Properties predicted by machine learning for possibly hypothetical materials.

1. triclinic Ho4Hf3Zr3Ti2 (space group P1): ML-r²SCAN cohesive energy with SOC 5.0 eV atom⁻¹
2. orthorhombic HfGe2 (space group Cmcm): ML-r²SCAN cohesive energy with SOC 5.0 eV atom⁻¹
3. monoclinic Ca2AlSnSb (space group P21/m): ML-r²SCAN cohesive energy with SOC 3.4 eV atom⁻¹
4. orthorhombic Ca22Sn9Au17 (space group Immm): ML-r²SCAN cohesive energy with SOC 3.6 eV atom⁻¹
5. La6Si2Te3S (space group C2/m): ML-r2SCAN+rVV10 cohesive energy with SOC 5.4 eV atom⁻¹
6. triclinic Mg5AlIn4 (space group P-1): ML-r²SCAN cohesive energy with SOC 2.2 eV atom⁻¹
7. tetragonal Sr2Mg9In8Cu6Sn5 (space group I4mm): ML-r²SCAN cohesive energy with SOC 2.7 eV atom⁻¹
8. tetragonal Sr2AgAu3Fe4 (space group P-4m2): ML-r²SCAN cohesive energy with SOC 3.7 eV atom⁻¹
9. hexagonal Y2FeGe3 (space group P6mm): ML-r2SCAN+rVV10 cohesive energy with SOC 4.9 eV atom⁻¹
10. Pt5CoLa3 (space group P63/mcm): ML-r²SCAN cohesive energy with SOC 5.6 eV atom⁻¹
11. rhombohedral ZrIrHg4 (space group R3m): ML-r²SCAN cohesive energy with SOC 2.5 eV atom⁻¹
12. Sr3Ag4In2 (space group P-1): ML-r²SCAN cohesive energy with SOC 2.8 eV atom⁻¹
13. orthorhombic CuScSb2S5 (space group Cmc21): ML-r2SCAN+rVV10 cohesive energy with SOC 4.1 eV atom⁻¹
14. hexagonal ScTi2Mn (space group P63/mmc): ML-r²SCAN cohesive energy with SOC 4.1 eV atom⁻¹
15. ScGaCu4Ag15Pt (space group P-42m): ML-r²SCAN cohesive energy with SOC 3.3 eV atom⁻¹
16. hexagonal Ti2Ir6Si (space group P-62m): ML-r²SCAN cohesive energy with SOC 6.6 eV atom⁻¹